Machine-learning estimates, not calculations

zinc-blende ZnTe, P(i)(-1)
functional: surrogate r2SCAN
rate-limiting migration barrier: 0.72 eV